Neural-network predictions for materials that may not exist.

junction between InAs1−xPx (x = 0.4375) and Hg0.6875Mg0.3125S0.25Se0.75, coherently strained to (001)-oriented InP; ML-HSE06 + SOC (remark: this method failed a lab check); valence band lineup (first layer measured from the second layer): 0.44 eV